Please note that all values here are machine-learned estimates of the indicated method's results, not actual calculations or measurements. Some random noise has been added.

For interstitial Zr attached to a dopant-vacancy complex of composition In2V in diamond-cubic germanium (Fd-3m, cubic), the interstitial detachment energy (cost of moving the added interstitial far from the cluster, all species neutral) at the surrogate hybrid DFT (HSE06) level of theory is 2.1 eV.
For a system consisting of a pair made of Ti at the Ca position and interstitial Ti in cubic CaF2, the surrogate hybrid DFT (HSE06) binding energy of the complex (neutral pair from neutral constituents, positive if bound) is 1.17 eV.
Property: pair binding energy (positive means attraction) for neutral pair from neutral constituents; system: the complex formed by a substitutional Co dopant and a substitutional Sb dopant in diamond-cubic germanium (Fd-3m); surrogate hybrid DFT (HSE06) value: about 1.5 eV.
The segregation energy (minimum dopant energy over interface sites minus its energy within the semiconductor) obtained with surrogate DFT (r2SCAN) for substitutional Mg on the Ge site at an interface site in the Y5Ge3 (Mn5Si3 type)/germanium(111) stack (remark: an idealized interface) is -1.58 eV.
Within surrogate hybrid DFT (HSE06), the pairing energy (positive if bound) for neutral defects for a defect pair of P at the As position and Cl at an interstitial site in CuAu-type InGaAs2 (an ordered alloy) comes to 0.3 eV.
For reference, the surrogate hybrid DFT (HSE06) pairing energy (neutral pair from neutral constituents, energy cost of separating the pair) for the (W<sub>Si</sub>–Ag<sub>i</sub>) defect complex in Si-I is about 3.2 eV.
According to surrogate DFT (r2SCAN), the bulk-to-interface segregation energy for a substitutional As atom located at the SiGe(001)/aluminum boundary (remark: an idealized interface) equals -0.73 eV.
